Estimates, from a fitted model

# ML-estimated optical refractive index; ML-estimated formation energy [eV/atom]; ML-estimated atomic volume [Å³/atom]; ML-estimated Young modulus [GPa]
NdGeF7 | 1.44, -3.43, 14.0, 69
Al4Ge3Se12 | 2.58, -0.71, 26, 41.8
Ca2H8N2O12Se3 | 1.66, -1.27, 11.3, 44.0
Cl2Ge2O (Cmc2_1, orthorhombic) | 2.03, -1.06, 24, 22.5
Br9NaTc2 | 2.24, -0.79, 30, 17.8
Mg0.07Zn0.93O (Fm-3m, cubic) | 1.98, -1.86, 11.5, 131
SnWF6 | 1.68, -2.47, 15.7, 27.8
Be4NaNbO7 | 1.86, -2.91, 9.2, 212
As2GeSr | 3.47, -0.64, 26, 53
Li0.3Tl2.7AsS4 | 2.70, -0.34, 27, 21.6
Cl3PtTl | 2.13, -0.79, 26, 21.2
Ho2Fe3Si3O12 | 1.83, -2.88, 11.4, 154
BeCl4H4K2O2 | 1.52, -1.66, 17.6, 22.6
FHo21K6S34 | 2.37, -2.29, 24, 75
CsIBr2 | 1.84, -1.17, 39, 12.5
Cl6CoCs3Tl | 1.68, -1.75, 33, 19.2
BaCClH2O3 (C2/m, monoclinic) | 1.66, -1.83, 13.6, 40.8
Sr0.05Cu0.95O (Fm-3m, cubic) | 3.01, -0.88, 10.4, 127
H2O2Sr | 1.58, -2.01, 12.0, 48.4
ErO6Sr2Ta | 2.01, -3.50, 14.0, 201
BaH10C4O8 | 1.54, -1.13, 10.0, 24.7
HPbBr0.04Cl0.96O | 2.09, -1.17, 17.5, 29.6
Sr3Ga2P4 | 2.98, -1.00, 25, 79
Ba4MoN4O | 2.44, -1.30, 21, 65
Ba2ZnO2Ag2Se2 | 2.55, -1.62, 20, 86
Tl2Zr3O9 | 2.29, -2.71, 12.6, 182
Ag4CdO20P2W4 | 2.06, -1.85, 13.1, 68
BaCS3 | 2.06, -1.13, 24, 29.0
AlGeH2KO5 | 1.59, -2.15, 11.9, 81
Ca3Zr3AgAsF24 | 1.42, -3.54, 14.7, 53
RbGdP2H3CO10 | 1.58, -2.30, 12.2, 57
Al3Li3Mo6O28Ti2 | 2.05, -2.48, 12.3, 112